Estimates, from a fitted model

Columns: ML-estimated energy gap [eV]; ML-estimated Debye temperature Θ_D [K]
CsAg2GeS6, 2.51, 190
SrPr0.02Y0.98AgTe3 [Cmcm], 1.51, 190
Se0.1S0.9, 2.42, 180
Al0.03Ga0.97Se8V4, 0.17, 290
Nd6SbW2Se12Br9, 1.54, 170
Na2ZrCl3.3F0.7Br2, 3.87, 180
KSmSe2, 2.95, 230
La5Au2S9Cl3, 2.24, 230
NaBi(PS3)2 [P-1], 1.96, 220
Ga0.73In1.27Se3, 2.06, 200
Li2SrSn0.04Ge0.96S4, 3.67, 320
K3Tl5Se7, 1.24, 130
Ba0.25Hg0.75TiSe3, 0.68, 190
Mg0.75Zn0.25Al2S4 [Pnma], 3.99, 440
C0.3N0.7, 3.89, 290
SbMnClO2, 3.02, 260